| formula | symmetry | system | method | remark | result |
|---|---|---|---|---|---|
| KNaLiAs | P31c | - | ML-GW (G0W0 from r2SCAN) | - | predicted band gap 1.4 eV |
| AgCuCdSiTe4 | I-4 | interstitial H, in the growth that favours it most | ML-r2SCAN+rVV10 with HSE06 band edges | further charges may be stable | formation energy (E_F = E_g/2) 1.6 eV |
| Ba4Cu2WMoO12 | P4/m | - | ML-DFT-r2SCAN | without LO-TO splitting | top zone-centre optical mode 815 cm-1 |
| HfCoLa2AsN3 | P4/nmm | - | ML-DFT-r2SCAN | - | shear modulus μ 68 GPa |
| C6H4B2N2SeCl6 | C2/c | Si_B center | an ML model of the study of a defect (r2SCAN+rVV10, against HSE06's band edges) | further charges may be stable | mid-gap defect formation energy in the most favourable chemical-potential limit 2.3 eV |
| crystalline technetium mononitride/a-Al2O3 gate stack, with 2 interfacial O atoms per nm² | - | - | ML-DFT-r2SCAN | a learned potential made the glass | unrelaxed interfacial separation energy per unit area 2.3 J/m^2 |
| ML platinum ditelluride in contact with ruthenium(11-20) | - | - | ML-r2SCAN+rVV10 with HSE06 band edges | this method failed a lab check | n-type SBH 1.2 eV |
| Al0.8125Ga0.1875As0.8125Sb0.1875/In0.375Al0.375Ga0.25P on In0.5Al0.5As(001) | - | - | ML-HSE06 + SOC | this method failed a lab check | CBO (In0.375Al0.375Ga0.25P relative to Al0.8125Ga0.1875As0.8125Sb0.1875) -0.2 eV |